Estimated by a model fitted to DFT

Crystal, System, Theory, Result
3C-SiC, nearest-neighbor Ga_C–B_Si pair, ML-predicted HSE06 hybrid DFT, pair binding energy (energy cost of separating the pair) for B_Si′ + Ga_C× → (B_Si–Ga_C)′ 1.41 eV
baddeleyite-type HfO₂, nearest-neighbor Lu_Hf–C_Hf pair, estimated HSE06 hybrid DFT, pair binding energy (energy cost of separating the pair) for C_Hf• + Lu_Hf× → (C_Hf–Lu_Hf)• 1 eV
AlN, nearest-neighbor O_N–Fe_Al pair, surrogate HSE06 hybrid DFT, pair binding energy (energy cost of separating the pair) for Fe_Al′ + O_N′ → (Fe_Al–O_N)′′ 0.65 eV
corundum (Al₂O₃), nearest-neighbor Cuᵢ–Si_Al pair, surrogate HSE06 hybrid DFT, pair binding energy (energy cost of separating the pair) for neutral defects 3.42 eV